Formula & Functional & Remark & Energy of formation [eV per atom] \\
\hline
amorphous V68Y32 oxynitride with 40% N & ML-r2SCAN & a learned potential made the glass & -2.14 \\
melt-quenched amorphous Si-Al-O-N (cation ratio Si:Al = 74:26, N/(N+O) = 0.12) & ML-r2SCAN & a learned potential made the glass & -2.68 \\
amorphous Sb20Te5Se75 & ML-r²SCAN+D3 & a learned potential made the glass & -0.02 \\
melt-quenched amorphous silicon strontium aluminum oxide (Sr/(Si+Sr+Al) = 0.2, Al/(Si+Sr+Al) = 0.04) & ML-r2SCAN & a learned potential made the glass & -3.02 \\
melt-quenched amorphous Si–As–S (46 at.% Si, 19 at.% As and 35 at.% S) & ML-r²SCAN+D3 & a learned potential made the glass & -0.30 \\
amorphous Ge25Sb6Si4Se54Te11 & ML-r²SCAN+D3 & a learned potential made the glass & -0.16 \\
melt-quenched amorphous GaMgTiOx (Ga:Mg:Ti = 64:25:11) & ML-r2SCAN & a learned potential made the glass & -2.49 \\
melt-quenched amorphous titanium silicon oxide (Si/(Ti+Si) = 0.49) & ML-r2SCAN & a learned potential made the glass & -2.95 \\
melt-quenched amorphous Ga–Sb–Te (7 at.% Ga, 26 at.% Sb and 67 at.% Te) & ML-r²SCAN+D3 & a learned potential made the glass & -0.03 \\
melt-quenched amorphous Si-Mg-Y-O-N (cation ratio Si:Mg:Y = 78:15:7, N/(N+O) = 0.05) & ML-r2SCAN & a learned potential made the glass & -2.85 \\
melt-quenched amorphous Si-Mg-O-N (cation ratio Si:Mg = 75:25, N/(N+O) = 0.14) & ML-r2SCAN & a learned potential made the glass & -2.61 \\
melt-quenched amorphous Si-Ga-O-N (cation ratio Si:Ga = 55:45, N/(N+O) = 0.23) & ML-r2SCAN & a learned potential made the glass & -2.21 \\
amorphous Ge27As16Te57 & ML-r²SCAN+D3 & a learned potential made the glass & 0.08 \\
amorphous Y43Sb32Sc25 oxide & ML-r2SCAN & a learned potential made the glass & -3.01 \\
melt-quenched amorphous Ga–As–Se–S (11 at.% Ga, 11 at.% As, 54 at.% Se and 24 at.% S) & ML-r²SCAN+D3 & a learned potential made the glass & -0.12 \\
melt-quenched amorphous Ga-Y-O-N (cation ratio Ga:Y = 93:7, N/(N+O) = 0.27) & ML-r2SCAN & a learned potential made the glass & -1.88 \\
melt-quenched amorphous silicon yttrium oxide (Y/(Si+Y) = 0.13) & ML-r2SCAN & a learned potential made the glass & -3.01 \\
amorphous Ge14Sn6S80 & ML-r²SCAN+D3 & a learned potential made the glass & -0.12 \\
melt-quenched amorphous Ge–Si–Te–Se (22 at.% Ge, 13 at.% Si, 19 at.% Te and 46 at.% Se) & ML-r²SCAN+D3 & a learned potential made the glass & -0.18 \\
melt-quenched amorphous Ge–Si–Te–Se (32 at.% Ge, 25 at.% Si, 18 at.% Te and 25 at.% Se) & ML-r²SCAN+D3 & a learned potential made the glass & -0.03 \\
amorphous Si70Pt25Sc5 oxynitride with 25% N & ML-r2SCAN & a learned potential made the glass & -2.21 \\
melt-quenched amorphous Si-Al-O-N (cation ratio Si:Al = 53:47, N/(N+O) = 0.15) & ML-r2SCAN & a learned potential made the glass & -2.67 \\
amorphous La81Si7Y6Mg6 oxide & ML-r2SCAN & a learned potential made the glass & -3.38 \\
melt-quenched amorphous Si-La-O-N (cation ratio Si:La = 76:24, N/(N+O) = 0.18) & ML-r2SCAN & a learned potential made the glass & -2.74 \\